Surrogate-model predictions for possibly hypothetical materials.

[ML-DFT-r2SCAN] Ir2Fe3Ge (I41/amd): fraction of daylight transmitted by a 10-nm-thick film = 17.5 %